Estimates, from a fitted model

For each compound: ML-estimated band-gap energy [eV]; ML-estimated rigidity [GPa]; ML-estimated formation enthalpy per atom [eV per atom]; ML-estimated fusion temperature [K]
Ga2Ag2GeS6: 2.73 20.6 -0.62 1116
Ba3Hf2Se7: 1.05 28.1 -1.93 1747
MnC1.9B0.1S2N2: 4.12 11.1 -0.05 720
(OH4)2PbBr6: 3.92 6.2 -0.79 423
CsAsS2: 2.63 6.6 -0.77 727
LaS66: 2.57 5.9 -0.08 404
TbPO3: 5.48 47.5 -3.21 1593
Cs8Mo7O30V2: 2.66 13.4 -2.23 1021
Sr2SiSe4: 2.94 17.6 -1.61 1435
Rb3Bi1.75Sb0.25Br9: 2.46 7.1 -1.30 889
Ge0.04TePb0.96: 0.30 23.3 -0.35 1156
NiC2O2: 2.62 29.2 -0.66 1051
Nd6MnSe10: 1.65 30.3 -1.98 1684
BaSr2As2: 1.63 18.7 -1.28 1653
CsSn0.9Mn0.1Br3: 1.88 8.5 -1.37 745
NiGeO6 [Cmce]: 2.38 28.9 -0.83 776
MnTl2Cu2S4: 0.98 18.1 -0.45 911
La0.98Nd0.02H3: 1.90 42.1 -0.60 1307
Te10Bi6Ge0.96Sb0.04: 0.20 19.0 -0.19 819
NaYb(PN3)2: 2.72 57 -0.81 1419
Na0.1Li0.9TaSe2O7: 4.39 32.6 -1.81 1091
Mg2InAgTe4: 1.69 13.3 -0.64 1150
CsNdSc2Te2O9: 3.77 30.1 -2.63 1561
Lu0.99Tb0.01CuB5O10 [Iba2]: 3.59 77 -2.71 1493
CsAs0.15Sb0.85Se2: 1.54 8.0 -0.74 827
Cu2BiH4NCl2O3: 2.12 13.8 -0.82 656
ZnBiSbSe: 0.37 17.7 -0.31 909
Pb0.4Ca0.3Sr0.3Mo0.85W0.15O4: 3.50 31.1 -2.31 1462
Ca0.3Mg0.7HfN2 [Fm-3m]: 2.46 146 -1.69 2591
ErH12N3O15: 4.54 9.0 -0.89 459
Bi0.1GaSb0.9: 0.44 31.6 -0.19 875
Ag2MgGe3S8: 2.54 19.0 -0.58 961